Surrogate-model predictions

[estimated HSE06 hybrid DFT] c-elemental silicon, Al_Si-Na_i pair: E_bind (positive means attraction) for Al_Si^{-} + Na_i^{+} -> (Al_Si–Na_i)^{0} = 0.57 eV
[ML-predicted HSE06 hybrid DFT] A-type lanthanum(III) oxide, Nb_La-O_i pair: E_bind (positive means attraction) for Nb_La^{-} + O_i^{2-} -> (Nb_La–O_i)^{3-} = 0.41 eV
[ML-HSE06 hybrid DFT] alpha-aluminium oxide, v_Al-O_i pair: E_bind (positive means attraction) for neutral defects = 2.57 eV
[ML-estimated HSE06 hybrid DFT] wurtzite gallium(III) nitride [P63mc], P_Ga-W_Ga pair: E_bind (positive means attraction) for P_Ga^{0} + W_Ga^{0} -> (P_Ga–W_Ga)^{0} = 0.82 eV
[estimated HSE06 hybrid DFT] zinc-blende carborundum, O_C-Se_C pair: E_bind (positive means attraction) for O_C^{0} + Se_C^{2+} -> (O_C–Se_C)^{2+} = 1.02 eV
[estimated HSE06 hybrid DFT] zinc-blende indium(III) phosphide [F-43m], Si_P-Na_i pair: E_bind (positive means attraction) for Si_P^{-} + Na_i^{+} -> (Si_P–Na_i)^{0} = 0.44 eV
[surrogate HSE06 hybrid DFT] monoclinic HfO2 [P21/c], N on O's site next to a vacancy of Hf: E_bind (positive means attraction) for N_O^{-} + v_Hf^{-} -> (N_O–v_Hf)^{2-} = 2.39 eV
[estimated HSE06 hybrid DFT] sinoite (disilicon dinitride oxide), Hf_Si-P_Si pair: E_bind (positive means attraction) for EF = Ev + Eg/2 = 0.39 eV
[estimated HSE06 hybrid DFT] monoclinic ZrO2 [P21/c], Ge on Zr's site next to interstitial N: E_bind (positive means attraction) for Ge_Zr^{0} + N_i^{-} -> (Ge_Zr–N_i)^{-} = 0.8 eV
[estimated HSE06 hybrid DFT] wurtzite aluminium nitride [P63mc], N_i-Na_i pair: E_bind (positive means attraction) for N_i^{0} + Na_i^{+} -> (N_i–Na_i)^{+} = 0.47 eV
[surrogate HSE06 hybrid DFT] 3C-gallium(III) phosphide, C_P-Ca_Ga pair: E_bind (positive means attraction) for C_P^{-} + Ca_Ga^{-} + 2 h⁺ -> (C_P–Ca_Ga)^{0} = 0.26 eV
[surrogate HSE06 hybrid DFT] zinc-blende gallium(III) arsenide, interstitial vanadium adjacent to interstitial vanadium: E_bind (positive means attraction) for neutral defects = 1.03 eV
[ML-HSE06 hybrid DFT] β-trisilicon tetranitride, Mg_Si-Zr_Si pair: E_bind (positive means attraction) for neutral defects = 0.55 eV
[estimated HSE06 hybrid DFT] MgO [Fm-3m], C on O's site next to Fe on Mg's site: E_bind (positive means attraction) for C_O^{6+} + Fe_Mg^{+} -> (C_O–Fe_Mg)^{7+} = -2.15 eV
[estimated HSE06 hybrid DFT] B4 zinc(II) oxide, Na_Zn-K_i pair: E_bind (positive means attraction) for Na_Zn^{-} + K_i^{+} -> (Na_Zn–K_i)^{0} = 0.69 eV
[ML-estimated HSE06 hybrid DFT] hafnium zirconate [Pc], In_Zr-v_O pair, long-range-ordered alloy: E_bind (positive means attraction) for In_Zr^{0} + v_O^{2+} -> (In_Zr–v_O)^{2+} = 0.61 eV
[ML-predicted HSE06 hybrid DFT] rutile titania [P42/mnm], Nb_Ti-Cu_i pair: E_bind (positive means attraction) for Nb_Ti^{+} + Cu_i^{3+} -> (Nb_Ti–Cu_i)^{4+} = 0.01 eV
[ML-HSE06 hybrid DFT] carbon [Fd-3m], N_i-N_i pair: E_bind (positive means attraction) for neutral defects = 4.15 eV
[ML-estimated HSE06 hybrid DFT] beta-Ga2O3 [C2/m], Al on Ga's site next to Sb on Ga's site: E_bind (positive means attraction) for Fermi level at the host's own trapped hole's level = 0.03 eV
[ML-HSE06 hybrid DFT] cubic indium sesquioxide, Cu_In-N_O pair: E_bind (positive means attraction) for Cu_In^{-} + N_O^{2+} -> (Cu_In–N_O)^{+} = 3.43 eV
[ML-estimated HSE06 hybrid DFT] low quartz (silicon dioxide), P_O-Se_O pair: E_bind (positive means attraction) for EF = Ev + Eg/2 = 0.66 eV
[surrogate HSE06 hybrid DFT] hafnon (hafnium orthosilicate), Ga_Si-W_Si pair: E_bind (positive means attraction) for neutral defects = 3.74 eV